Task: estimate the ML-DFT (r2SCAN) result for Hf3Sc on top of HfO2, with 7 O/nm² at the interface (remark: a learned potential made the glass).
Answer: work of separation W_sep without relaxation 3.21 J/m²

Q: What does ML-r2SCAN+rVV10 with HSE06 band edges give for TiAl(101)/Y2Si2O7(110) (thortveitite type)?
A: The electron barrier height is 1.82 eV.